Estimated by a model fitted to DFT

| formula | space group | case | functional | migration barrier [eV] |
|---|---|---|---|---|
| SiC | F-43m | Cd migration by the interstitial mechanism, 3C, charge +2 | ML-r2SCAN | 1.94 |
| rutile germanium oxide | P42/mnm | Sb_i migration, singly positive | estimated HSE06 | 1.16 |
| TiO2 | P42/mnm | F migration by the interstitial mechanism, rutile, charge -1 | estimated r2SCAN | 0.36 |